Machine-learning estimates, not calculations

quartz (SiO2) (P3221), complex of a substitutional Nb impurity at the Si site and a substitutional Zn impurity at the Si site (NbSi–ZnSi) by estimated HSE06 → binding energy of the complex (energy released on pairing) for Nb_Si[−] + Zn_Si[2−] → (Nb_Si–Zn_Si)[3−] -1.27 eV
ZnTe, complex of a substitutional P impurity at the Zn site and interstitial Cu (P_Zn–Cu_i) by ML-predicted HSE06 → binding energy of the complex (energy released on pairing) for Fermi energy at mid-gap 0.71 eV
wurtzite BeO (P63mc), Si on Be's site next to interstitial Cu by estimated HSE06 → binding energy of the complex (energy released on pairing) for Si_Be[0] + Cu_i[−] → (Si_Be–Cu_i)[−] 2.17 eV
h-BN (P63/mmc), C on N's site next to Y on B's site by surrogate HSE06 → binding energy of the complex (energy released on pairing) for C_N[0] + Y_B[0] → (C_N–Y_B)[0] 0.74 eV
zinc-blende GaAs (F-43m), Ca on Ga's site next to Cl on As's site by estimated HSE06 → binding energy of the complex (energy released on pairing) for Fermi energy at the valence band edge 1.29 eV
rhombohedral perovskite AlLaO3, complex of a substitutional Nb impurity at the Al site and a substitutional Sc impurity at the La site (NbAl–ScLa) by ML-predicted HSE06 → binding energy of the complex (energy released on pairing) for Nb_Al[0] + Sc_La[0] → (Nb_Al–Sc_La)[0] 0.26 eV
Si, complex of interstitial C and interstitial Ni (C_i–Ni_i) by ML-HSE06 → binding energy of the complex (energy released on pairing) for Fermi energy at the valence band edge 0.73 eV
MgO, complex of a substitutional Ga impurity at the O site and a substitutional K impurity at the Mg site (GaO–KMg) by ML-HSE06 → binding energy of the complex (energy released on pairing) for Ga_O[3+] + K_Mg[−] → (Ga_O–K_Mg)[2+] 2.43 eV